# Machine-learning estimates for known or invented materials (not first-principles results)

Cl3O4Te4Ti (I-4)
functional: ML-r²SCAN+U
lattice vibrational free energy at 200 K: 18.9 meV atom⁻¹

CaO8Zn4 (R-3m)
functional: ML-r²SCAN+U
lattice vibrational free energy at 200 K: 52.2 meV atom⁻¹

Na2Te2 (Pbam)
functional: ML-r²SCAN+rVV10
lattice vibrational free energy at 200 K: -18.7 meV atom⁻¹

F2Pd (P42/mnm)
functional: ML-r²SCAN
lattice vibrational free energy at 200 K: 27.1 meV atom⁻¹

BaO6PtRh (P312)
functional: ML-r²SCAN
lattice vibrational free energy at 200 K: 50.5 meV atom⁻¹

OSW (P-3m1)
functional: ML-r²SCAN+rVV10
lattice vibrational free energy at 200 K: 53.4 meV atom⁻¹

AsMnO8Y2 (I-4m2)
functional: ML-r²SCAN+U
lattice vibrational free energy at 200 K: 61.6 meV atom⁻¹

In4KLi3P8S6Te18 (P-1)
functional: ML-r²SCAN+rVV10
lattice vibrational free energy at 200 K: -0.5 meV atom⁻¹

Sn2Hg2Ge2Sb3As3 (I4/mmm)
functional: ML-r²SCAN
lattice vibrational free energy at 200 K: -21.3 meV atom⁻¹

Mo5TiV6 (P3m1)
functional: ML-r²SCAN
lattice vibrational free energy at 200 K: 22.7 meV atom⁻¹

MgWO4·H2O (P21/c)
functional: ML-r²SCAN
lattice vibrational free energy at 200 K: 119.0 meV atom⁻¹

AlAuCr4Se8 (F-43m)
functional: ML-r²SCAN
lattice vibrational free energy at 200 K: 10.2 meV atom⁻¹